# Predictions of a model fitted to DFT for known or invented materials (not first-principles results)

At the ML-HSE06 hybrid DFT level, Cu4Ge [Imma] shows a predicted bandgap of 0.00 eV. According to ML-r2SCAN meta-GGA, the Al2O3/Ba3Ag interface, with 2 O/nm² at the interface (remark: a learned potential made the glass; this method failed a lab check) has a gate electrode EWF of 3.14 eV. According to ML-r2SCAN meta-GGA, Sb29Se59Si12 glass (remark: a learned potential made the glass) has a static dielectric constant of 16.4. According to ML-r2SCAN meta-GGA, amorphous SiO2/HfO2 with a mixed-oxide dipole layer (75% Ge, 25% Ti) (remark: a learned potential made the glass; this method failed a lab check; the HfO2 is largely crystalline) has a gate threshold voltage shift of -0.070 V. According to ML-r2SCAN+rVV10, C11H15Bi3O2 [C2/c] has a predicted bandgap of 2.67 eV. According to ML-r2SCAN meta-GGA, the (Mn_Ni + Ni_Mn) defect complex in NiMn2N2 [I4/mmm] (charge: 0) has a site-exchange energy for two neighboring atoms of 1.62 eV. At the ML-r2SCAN+rVV10 with HSE06 band edges level, Ama2 Sr2GeSe4(010) on Pnma SrHfO3(001) shows a valence band offset of Sr2GeSe4 with respect to SrHfO3 of 1.73 eV. According to ML-r2SCAN+rVV10, Rh3SbTe2 [P63/mmc] has a predicted bandgap of 0.00 eV.